{"formula": "Y4CuTe", "sg": "Pnma", "xc": "ML-r2SCAN meta-GGA", "largest spin moment within a sphere [μB]": 0.1}